Estimated by a model fitted to DFT

| Formula | Functional | Remark | Work of separation W_sep [J/m2] |
|---|---|---|---|
| monoclinic TaSb2(20-1)/hexagonal SrAg5(10-10) interface | ML-r²SCAN+rVV10 | - | 1.79 |
| F-43m CdTe(110) on P42/mnm ZnF2(110) | ML-r²SCAN+rVV10 | - | 0.61 |
| I41/amd Sn(110) on R-3m Sb(01-15) | ML-r²SCAN+rVV10 | - | 0.75 |
| Nb(110) deposited on B-terminated Mo2B(001) | ML-r²SCAN+rVV10 | this method has passed no lab check, and failed one on pairs that react | 5.15 |
| Fm-3m Co2MnGe(111) on P42/mnm RuO2(101) | ML-r²SCAN+rVV10 | - | 3.24 |
| cubic KZnF3(100)/tetragonal AgAlS2(101) interface | ML-r²SCAN+rVV10 | - | 1.2 |
| hexagonal Ho(0001)/cubic ZrO2(111) interface | ML-r²SCAN+rVV10 | this method failed a lab check: work of separation | 2.26 |
| Fm-3m Pt(100) on P42/mnm ZnF2(101) | ML-r²SCAN+rVV10 | this method failed a lab check: work of separation | 0.75 |
| orthorhombic Ag3Sn(100)/trigonal Sc2C(0001) interface | ML-r²SCAN+rVV10 | - | 2.56 |
| Au(111) deposited on YTaO4(010) | ML-r²SCAN+rVV10 | this method failed a lab check: a work of adhesion's change between two substrates | 0.53 |
| tetragonal V8N(110)/tetragonal AlGaAs2(100) [zincblende (110)] interface | ML-r²SCAN+rVV10 | this method failed a lab check: work of separation | 2.7 |
| fcc Ni(110)/fcc Au(110) interface | ML-r²SCAN+rVV10 | - | 3.16 |
| cubic ZrMo2(100)/orthorhombic PtGe(001) interface | ML-r²SCAN+rVV10 | - | 3.95 |
| Pm-3m YAg(100) on Fm-3m NdTe(100) | ML-r²SCAN+rVV10 | - | 1.4 |
| L21 Co2FeAl(111)/orthorhombic Pt2Ge3(100) interface | ML-r²SCAN+rVV10 | - | 3.81 |
| hexagonal ScTe(10-13)/tetragonal TiAl(001) interface | ML-r²SCAN+rVV10 | - | 2.84 |
| tetragonal Zr2Ni(101)/hexagonal Cd(0001) interface | ML-r²SCAN+rVV10 | - | 2.38 |
| rhombohedral HgIn(01-12)/SiO2(101) (I-42d) interface | ML-r²SCAN+rVV10 | this method failed a lab check: work of separation | 1.52 |
| hexagonal Re(10-10)/tetragonal BaMoO4(101) interface | ML-r²SCAN+rVV10 | this method failed a lab check: work of separation | 0.8 |
| La(001) deposited on YPO4(100) | ML-r²SCAN+rVV10 | this method failed a lab check: a work of adhesion's change between two substrates | 1.13 |
| P63/mmc Zn(0001) on P63mc BeO(10-10) | ML-r²SCAN+rVV10 | this method failed a lab check: work of separation | 0.83 |
| Fd-3m La2Hf2O7(110) on Fm-3m CdF2(110) | ML-r²SCAN+rVV10 | - | 1.27 |
| AlB2-type YbSi2(10-11)/rhombohedral Ni3Se2(10-11) interface | ML-r²SCAN+rVV10 | - | 1.34 |
| Mg(0001) deposited on rutile-type TiO2(100) | ML-r²SCAN+rVV10 | this method failed a lab check: a work of adhesion's change between two substrates | 1.27 |
| orthorhombic Bi2TeO5(100)/cubic ZnSe(100) interface | ML-r²SCAN+rVV10 | - | 0.58 |
| α-B6O(01-12)/triclinic HfZrO4(001) [baddeleyite (001)] interface | ML-r²SCAN+rVV10 | - | 3.58 |
| fcc Al(100)/cubic SnF3(100) interface | ML-r²SCAN+rVV10 | this method failed a lab check: work of separation | 0.55 |
| Ag(001) deposited on Al2SiO5(001) | ML-r²SCAN+rVV10 | this method failed a lab check: a work of adhesion's change between two substrates | 0.68 |
| Fm-3m Au(111) on Cmc21 WP2(021) | ML-r²SCAN+rVV10 | - | 1.63 |
| tetragonal TiAlN2(001) [rock salt (100)]/hexagonal YB2(10-10) interface | ML-r²SCAN+rVV10 | - | 3.43 |
| cubic Ca3BiN(110)/orthorhombic KAuO2(011) interface | ML-r²SCAN+rVV10 | - | 0.94 |
| Au(111) on Sn-ended SrSnO3(010) (orthorhombic perovskite structure) | ML-r²SCAN+rVV10 | this method failed a lab check: a work of adhesion's change between two substrates | 1.03 |